# Machine-learning estimates for materials that may not exist

* SeZn (#216), (331) slab, from the bulk band edges: ML-HSE06 VBM depth below vacuum 6.3 eV